{"compound": "AlAs/Al0.6875Ga0.3125P on In0.375Ga0.625As(001)", "method": "ML-HSE06 + spin-orbit coupling", "remark": "this method failed a lab check", "VBO (AlAs − Al0.6875Ga0.3125P) [eV]": 0.05}
{"compound": "Pt1 Sb1 Si1", "space_group": "No. 61", "system": "interstitial hydrogen atom (H_{i}), under the most favorable growth conditions for the defect", "method": "ML-r2SCAN with HSE06 band edges", "remark": "further charges may be stable", "energy of defect formation with the Fermi level at the gap centre [eV]": 1.67}
{"compound": "Ir (111) on a CaWO4 (001) (scheelite type) substrate", "method": "ML-r2SCAN+rVV10", "remark": "this method failed a lab check", "ideal work of separation [J/m2]": 0.69}
{"compound": "In2 Sb2 Se8 Te1", "space_group": "No. 15", "system": "(001) facet", "method": "an ML model of the study of adsorption in HSE06+D4 (starting from r2SCAN's structures)", "ΔE_ads of O (HSE06-D4) [eV]": 1.98}